crystal & method & remark & ideal work of separation with unrelaxed surfaces [J/m²] \\
\hline
a-Al$_2$O$_3$ covered by crystalline V$_3$AlN$_4$ & ML-r2SCAN & a learned potential made the glass & 1.42 \\
a-Al$_2$O$_3$ covered by Hf$_3$Lu, interfacial oxygen 2 nm⁻² & ML-r2SCAN & a learned potential made the glass & 3.65 \\